This document contains no calculations or measurements, only machine-learned estimates of what each named method would give. Some random noise has been added.

What does ML-r²SCAN give for the dopant segregation energy of Y (hcp) on Ge(001) with a single Mg atom replacing Ge at the interface (remark: an idealized interface)? -1.8 eV.
Here the segregation energy per dopant atom for C on the Si sublattice at the Cr/Si(001) interface (remark: an idealized interface) is given by ML-r²SCAN as -0.8 eV.
The ML-r²SCAN data give the segregation energy per dopant atom for one H atom in an interstitial position placed at the La₃In-on-SiGe(110) interface (remark: an idealized interface) as -2.2 eV.
The interface segregation energy (referenced to the dopant inside the semiconductor, negative if the best interface site attracts it) obtained with ML-r²SCAN for C at a site normally held by Si at the SiGe(001) face beneath a layer of VP₄ (remark: an idealized interface) is about -0.8 eV.
For Se substituting for Si located at the Si(110)/LaGe boundary (remark: an idealized interface), ML-r²SCAN gives the bulk-to-interface segregation energy as about -2.6 eV.
Here the interface segregation energy (referenced to the dopant inside the semiconductor, negative if the best interface site attracts it) for As on a host lattice site at the plane of contact between V (bcc) and SiGe(110) (remark: an idealized interface) is given by ML-r²SCAN as -1.36 eV.
In the ML-r²SCAN description of interstitial Fe at the interface that Ge(111) forms with Yb₃Ge₅ (remark: an idealized interface), the bulk-to-interface transfer energy (dopant energy at the best interface site minus that in the semiconductor) is about -1.51 eV.
Checked the ML-r²SCAN segregation energy (best interface site versus semiconductor bulk, negative values favour pile-up) for a single Na interstitial located at the Si(110)/Pt₃In boundary (remark: an idealized interface) and got -1.38 eV.
The ML-r²SCAN value of the segregation energy for a single Ti interstitial at the SiGe(001) face beneath a layer of amorphous Hf₀.₇Al₀.₃O₁.₅₉N₀.₁₈ (remark: an idealized interface; a learned potential made the glass) is -1.03 eV.
Here the best-site segregation energy for substitutional As at the interface of Ge(001) with an overlayer of Rh (remark: an idealized interface) is given by ML-r²SCAN as -0.9 eV.
For P on the Si sublattice at the SiGe(001) face beneath a layer of HfSi₂ (C49) (remark: an idealized interface), the dopant segregation energy (positive if the dopant prefers the semiconductor interior to every interface site) at the ML-r²SCAN level of theory is about -2.34 eV.
Checked the ML-r²SCAN segregation energy (best interface site versus semiconductor bulk, negative values favour pile-up) for an extra N atom between lattice sites at the Be/Si(110) interface (remark: an idealized interface) and got -2.6 eV.
ML-r²SCAN best-site segregation energy for substitutional N on the Si site located at the Si(110)/LaSn₃ (relaxed from COD 5910073) boundary (remark: an idealized interface): -3.94 eV.
For the best-site segregation energy (interface minus semiconductor interior) of Co at an interstitial site at the Si(001) face beneath a layer of Sc₃Si₅ (remark: an idealized interface), ML-r²SCAN yields about -2.4 eV.
At the ML-r²SCAN level, the segregation energy (dopant energy at the best interface site minus that inside the semiconductor) for substitutional Bi on the Si site at the interface that SiGe(001) forms with La₅Si₃ (relaxed from COD 1531377) (remark: an idealized interface) is about -1.72 eV.
The ML-r²SCAN data give the interfacial segregation energy (energy at the preferred interface site, taking the semiconductor interior as zero) for Be substituting for Ge in the interfacial region of Er₃Si₅ (AlB2 type with ordered vacancies)/Ge(110) (remark: an idealized interface) as about -0.9 eV.
We consider a single N interstitial placed at the Pb-on-Si(001) interface (remark: an idealized interface), for which the ML-r²SCAN segregation energy (energy change on moving the dopant from inside the semiconductor to its most stable interface site) is -1.4 eV.
Within ML-r²SCAN, the best-site segregation energy (interface minus semiconductor interior) for an interstitial B atom in the interfacial region of CoSi₂/SiGe(110) (remark: an idealized interface) comes to -1.79 eV.
